Estimates, from a fitted model

Columns: ML-estimated band gap [electronvolts]; ML-estimated relative permittivity; ML-estimated Debye characteristic temperature [K]; ML-estimated high-frequency permittivity
germanium carbide: 2.58 10.1 740 7.3
Fm-3m Ba0.55Pb0.45S: 1.89 32.5 190 7.0
KV$_{2}$Br$_{3}$O$_{13}$: 2.40 11.4 270 3.9
C0.85N0.15: 2.74 4.65 790 5.0
SnNdAgSe$_{3}$ (Cmcm, no. 63): 1.16 27.7 200 10
BaBiTe$_{2.93}$Se$_{0.07}$ (P2$_{1}$2$_{1}$2$_{1}$, no. 19): 0.32 47.7 160 16
K9AlS6: 3.01 7.5 240 3.2
Y2Ga4CoO10: 3.21 13.3 510 3.7
TlBi$_{0.95}$Sb$_{0.05}$Te$_{2}$: 0.11 175 160 31
Cu$_{2}$CdGe$_{0.07}$Sn$_{0.93}$Se$_{4}$: 0.96 12.8 220 9
Cu$_{1.92}$O$_{0.96}$N$_{0.1104}$F$_{0.0096}$: 2.46 7.6 200 6.4
BaNa3MoO4F3: 3.96 8.5 330 2.6
ErFe0.95Co0.05O3: 2.01 26.5 470 5.2
Ba$_{0.92}$Sr$_{0.08}$RuO$_{3}$ (Pnma, no. 62): 0.22 43.4 360 11
RbSbTeO$_{6}$: 2.92 9.7 360 3.3
Fm3̄m Sr₀.₄Ba₁.₆CoWO₆: 2.42 19.6 370 4.5